{"compound": "β-(AlxGa1−x)2O3 (x = 0.125)/β-Al0.25In0.5Ga1.25O3 on a (001) β-Al0.5Ga1.5O3 substrate", "method": "an ML model of a dielectric-dependent hybrid with spin–orbit coupling", "remark": "this method failed a lab check", "hole barrier from the first layer into the second [eV]": -0.25}
{"compound": "V3Pd contact to diamond(110)", "method": "ML-r2SCAN with HSE06 band edges", "remark": "this method failed a lab check", "electron barrier [eV]": 4.21}